Machine-learning estimates, not calculations

According to estimated r2SCAN+rVV10, NbN(101̄0) [P6̄m2] covered by Nb₃Pt(110) [Pm3̄n] has a W_sep of 4.2 J m-2.

According to estimated r2SCAN+rVV10, CdZnTe₂(001) [P4̄m2] [zincblende (100)] covered by HfRu(100) [Pm3̄m] (remark: this method failed a lab check: work of separation) has a W_sep of 2.1 J m-2.